Compound, Space group, Theory, Average electron effective mass [m0]
rhombohedral Np₃Ca₂CuO₈, R3m, ML-r2SCAN+U, 4
rhombohedral RbSbF₆, R3̄, ML-r²SCAN, 0.8
orthorhombic Ni₆OF₁₁, Amm2, ML-r2SCAN+U, 11
orthorhombic SnCdCs₂, Cmcm, ML-r²SCAN, 0.6
triclinic MoFe₂NaP₄O₁₅, P1̄, ML-r2SCAN+U, 23
K4NiGe3P4O16, Pna21, ML-r²SCAN, 20
monoclinic VNb₂O₄, Cm, ML-r2SCAN+U, 2.5
triclinic Se₁₁H₉Cl₂CrO₅, P1̄, ML-r2SCAN+rVV10, 3
rhombohedral UTl₂RbCl₆, R3, ML-r2SCAN+U, 1.4
Y2(SO4)3, C2/c, ML-r²SCAN, 5
orthorhombic RhTlCl₄, Pbcn, ML-r2SCAN+rVV10, 1.7
CdGaSbS, R3m, "ML-HSE06 with spin-orbit coupling where it matters, over all directions", 0.10
YHoAs2O8, P1, ML-r2SCAN+U, 0.5
monoclinic In₂BaO₄, P2₁/m, ML-r²SCAN, 0.3
Cs3BF6, C2/m, ML-r²SCAN, 0.5
Na2KMn(CN)6, P21/c, ML-r²SCAN, 25